Calculated results with some random noise added

1. HfSiO4 (I41/amd), nearest-neighbor pair of a vacant O site and a missing Hf atom: approximate HSE06 (remark: v_Hf(-4) may not be converged) pair binding energy for a Fermi level at mid-gap 3.53 eV
2. HfZrO4 (Pc), Y_Zr substitution beside tungsten in place of one hafnium atom, an ordered alloy: approximate HSE06 (remark: some electrons of W_Hf–Y_Zr(-5) may be the host's own; some electrons of W_Hf(-4) may be the host's own) binding energy for W_Hf(-4) + Y_Zr(-1) → W_Hf–Y_Zr(-5) -0.22 eV
3. 4H-SiC (P63mc), complex of beryllium in place of one silicon atom and a fluorine atom at an interstitial site: approximate HSE06 (remark: the host may rearrange around Be_Si–F_i(+1); Be_Si–F_i can rearrange into a lower defect) binding energy (positive if they attract) (Be_Si(0) + F_i(+1) → Be_Si–F_i(+1)) 2.82 eV
4. wurtzite GaN (P63mc), 1NN complex of the As-on-N substitution with an interstitial F atom: approximate HSE06 (remark: As_N–F_i can rearrange into a lower defect; F_i can rearrange into a lower defect) binding energy at E_F = mid-gap 0.05 eV